Rough figures, taken from calculations and perturbed at random

HfO2 (Pca21), Ti on Hf's site next to Y on Hf's site by approximate HSE -> binding energy Eb (isolated defects minus complex) for EF at midgap 0.21 eV
4H-SiC, P_C-C_i complex by approximate HSE -> binding energy Eb (isolated defects minus complex) for P_C• + C_i× ⇌ (P_C–C_i)• 0.41 eV